Estimates for ideal, clean interfaces

ML-r²SCAN+rVV10 gives Pm-3n Nb3Sn(111) on R-3m Sb(0001) a work of separation of 2.2 J/m2.
ML-r²SCAN+rVV10 gives PdTe$_2$(0001) on Sr$_2$GeSe$_4$(100) (remark: this method failed a lab check: work of separation) a work of separation of 0.37 J/m2.
ML-r²SCAN+rVV10 gives PdGa(100) on LiTa$_3$O$_8$(010) (remark: this method failed a lab check: work of separation) a work of separation of 1.11 J/m2.
ML-r²SCAN+rVV10 gives Pm-3m UO3(100) on Fm-3m NaBr(100) a work of separation of 0.37 J/m2.
ML-r²SCAN+rVV10 gives Be(10$\bar{1}$0) on Pd$_2$Si(0001) a work of separation of 3.35 J/m2.
ML-r²SCAN+rVV10 gives Pd(111) on YSF(0001) (remark: this method failed a lab check: work of separation) a work of separation of 0.62 J/m2.
ML-r²SCAN+rVV10 predicts that MgSiAs$_2$(100) on CdP$_2$(110) has a work of separation of 1.39 J/m2.
ML-r²SCAN+rVV10 gives Y$_2$C$_3$(110) on ThRh$_3$(110) a work of separation of 3.65 J/m2.
ML-r²SCAN+rVV10 gives Pd$_3$Sn(111) on MoC(11$\bar{2}$0) a work of separation of 3.55 J/m2.
ML-r²SCAN+rVV10 predicts that Cmcm CaAg(010) on R-3m Ge4As2Te7(0001) (remark: this method failed a lab check: work of separation) has a work of separation of 1.1 J/m2.
ML-r²SCAN+rVV10 predicts that K(110) on PbWO4(001) (scheelite structure) (remark: this method failed a lab check: a work of adhesion's change between two substrates) has a work of separation of 0.85 J/m2.
ML-r²SCAN+rVV10 gives ZrTe(11$\bar{2}$0) on GaAs(100) (remark: this method failed a lab check: work of separation) a work of separation of 1.35 J/m2.
ML-r²SCAN+rVV10 predicts that FeAl$_3$Si$_2$(100) on MgPd(100) has a work of separation of 3.57 J/m2.
ML-r²SCAN+rVV10 gives YB$_6$(111) on TaO$_2$(100) a work of separation of 1.91 J/m2.
ML-r²SCAN+rVV10 gives Sr$_2$TiO$_4$(001) on tetragonal GeO$_2$(100) a work of separation of 0.55 J/m2.
ML-r²SCAN+rVV10 gives I41/amd Mo2N(001) on R-3m RbLaS2(0001) (remark: this method failed a lab check: work of separation) a work of separation of 0.27 J/m2.
ML-r²SCAN+rVV10 predicts that FeB(001) on ZrSi(001) has a work of separation of 2.98 J/m2.
ML-r²SCAN+rVV10 gives ScPd$_3$(100) on MgAl$_2$C$_2$(0001) (remark: this method failed a lab check: work of separation) a work of separation of 2.76 J/m2.
ML-r²SCAN+rVV10 predicts that NbAs(001) on BaMg$_2$Sb$_2$(0001) (remark: this method failed a lab check: work of separation) has a work of separation of 2.05 J/m2.
ML-r²SCAN+rVV10 predicts that Ti$_3$AlC(110) on cubic CdSe(100) (remark: this method failed a lab check: work of separation) has a work of separation of 2.83 J/m2.
ML-r²SCAN+rVV10 gives TiAl-terminated Ti$_3$AlN(111) covered by Li(110) (remark: this method has passed no lab check, and failed one on pairs that react) a work of separation of 1.85 J/m2.
ML-r²SCAN+rVV10 gives Ag$_2$F(10$\bar{1}$0) on CsICl$_2$(11$\bar{2}$0) (remark: this method failed a lab check: work of separation) a work of separation of 0.41 J/m2.
ML-r²SCAN+rVV10 gives VIr$_3$(100) on GeSb$_2$Te$_4$(0001) (remark: this method failed a lab check: work of separation) a work of separation of 2.14 J/m2.
ML-r²SCAN+rVV10 gives CoSn$_2$(100) on CaCl$_2$(100) (remark: this method failed a lab check: work of separation) a work of separation of 0.22 J/m2.